K2LiVO4 (No. 36), at 300 K
functional: ML-r²SCAN
median lifetime (heat carriers): 1.5 ps